| crystal | symmetry | system | functional | defect formation energy [eV] |
|---|---|---|---|---|
| ScIn3Se6 | P-31m | V_Se (q = 0), Se-rich | ML-r2SCAN+rVV10 | 1.91 |